Surrogate-model predictions

{"compound": "I4/mcm Nb5Si3(100) on Fm-3m YN(100)", "method": "ML-estimated r2SCAN+rVV10", "remark": "this method failed a lab check: work of separation", "W_sep [J m-2]": 2.36}
{"compound": "cubic Na(110) grown on hexagonal Ru2B3(10-12)", "method": "ML-estimated r2SCAN+rVV10", "W_sep [J m-2]": 1.88}
{"compound": "tetragonal In(001) grown on hexagonal VB2(10-12)", "method": "ML-estimated r2SCAN+rVV10", "W_sep [J m-2]": 2.47}
{"compound": "Fm-3m BaS(100) on Fm-3m PbTe(100)", "method": "ML-estimated r2SCAN+rVV10", "W_sep [J m-2]": 0.71}
{"compound": "Cmcm HfSi2(010) on Fm-3m Au(100)", "method": "ML-estimated r2SCAN+rVV10", "W_sep [J m-2]": 2.99}
{"compound": "GeO2(110) (rutile type) with a Na(110) overlayer", "method": "ML-estimated r2SCAN+rVV10", "remark": "this method failed a lab check: a work of adhesion's change between two substrates", "W_sep [J m-2]": 1.54}
{"compound": "orthorhombic Cu3Sn(100) grown on hexagonal Re(0001)", "method": "ML-estimated r2SCAN+rVV10", "W_sep [J m-2]": 4.05}
{"compound": "hexagonal K3As(0001) grown on cubic MgO(100)", "method": "ML-estimated r2SCAN+rVV10", "W_sep [J m-2]": 0.26}
{"compound": "orthorhombic Cu3Al(100) grown on SnSe(100) (Pnma)", "method": "ML-estimated r2SCAN+rVV10", "remark": "this method failed a lab check: work of separation", "W_sep [J m-2]": 0.92}
{"compound": "cubic SrN2O6(100) grown on cubic CsPbCl3(100)", "method": "ML-estimated r2SCAN+rVV10", "W_sep [J m-2]": 0.4}
{"compound": "cubic Co2MnSi(111) grown on monoclinic PbTi3O7(001)", "method": "ML-estimated r2SCAN+rVV10", "remark": "this method failed a lab check: work of separation", "W_sep [J m-2]": 2.26}
{"compound": "tetragonal In(101) grown on tetragonal TaNi2(110)", "method": "ML-estimated r2SCAN+rVV10", "W_sep [J m-2]": 2.6}
{"compound": "anti-CdI2-type Nb2C(0001) with an In(101) overlayer", "method": "ML-estimated r2SCAN+rVV10", "remark": "this method has passed no lab check, and failed one on pairs that react", "W_sep [J m-2]": 3.27}
{"compound": "trigonal TiTe2(0001) grown on hexagonal Si3N4(0001)", "method": "ML-estimated r2SCAN+rVV10", "remark": "this method failed a lab check: work of separation", "W_sep [J m-2]": 0.49}
{"compound": "cubic Co2MnAl(100) grown on cubic Ti3AlC(100)", "method": "ML-estimated r2SCAN+rVV10", "W_sep [J m-2]": 5.21}
{"compound": "monoclinic Hf2Te(100) grown on cubic ThP(100)", "method": "ML-estimated r2SCAN+rVV10", "W_sep [J m-2]": 1.39}